Surrogate-model predictions

{"compound": "trigonal Er2O2Se (0001) on tetragonal Bi2O2Se (112)", "method": "ML-r2SCAN+rVV10", "work per unit area to separate the interface into two free surfaces [J m-2]": 0.7}
{"compound": "Pm-3m TmMg(100) on P4/nmm LaCuOS(102)", "method": "ML-r2SCAN+rVV10", "remark": "this method failed a lab check: work of separation", "work per unit area to separate the interface into two free surfaces [J m-2]": 2}
{"compound": "Pnma IrGe(001) on Fm-3m LaH2(110)", "method": "ML-r2SCAN+rVV10", "work per unit area to separate the interface into two free surfaces [J m-2]": 1.9}
{"compound": "rhombohedral Bi4Se3 (0001) on CsCl-type TiRe (100)", "method": "ML-r2SCAN+rVV10", "work per unit area to separate the interface into two free surfaces [J m-2]": 2.7}